## Na5AgP6O18 in P1
ML-r2SCAN results
electronic part of the relative permittivity at the r²SCAN level: 2.36

## In0.6875Al0.3125As0.9375Sb0.0625/GaAs0.5Sb0.5 interface, pseudomorphic on InP(001)
ML-HSE06+SOC results
remark: this method failed a lab check
valence band lineup (first layer measured from the second layer): -0.38 eV

## Th3SiGe2Se3S9 in P4/nmm, (001) face
ML-r²SCAN+rVV10 results
ionization potential (IP): 6.15 eV

## In0.125Ga0.875As0.0625Sb0.9375/Cd0.1875Mg0.8125Se0.8125Te0.1875 interface, pseudomorphic on InAs(110)
ML-HSE06+SOC results
remark: this method failed a lab check
conduction band lineup (second layer measured from the first layer): 0.19 eV